Rough figures, taken from calculations and perturbed at random

diamond cubic Si, Zn atom occupying a Si site
functional: approximate HSE06
depth of the -1/-2 level below the CBM: 0.72 eV

rutile TiO2, vacant O site next to a vacancy on the Ti site
functional: approximate HSE06
remark: sensitive to the host's soft mode; the host may rearrange around v_O–v_Ti(+1)
E_C − ε(+1/-2): 2.32 eV

SiGe, ordered as zinc blende (the real alloy is random), nearest-neighbour pair of the V_Si defect and substitutional Sb on the Si site
functional: approximate HSE06
remark: Sb_Si–v_Si(+1) can rearrange into a lower defect; Sb_Si–v_Si(0) can rearrange into a lower defect; Sb_Si–v_Si can rearrange into a lower defect
+1/0 transition level relative to the CBM (downward): 0.51 eV

α-quartz SiO2 [P3221], S_O-K_i complex
functional: approximate HSE06
remark: S_O–K_i(+2) is lower with its parts further apart; S_O–K_i(+1) is lower with its parts further apart
transition level below conduction band (+2/+1): 6.9 eV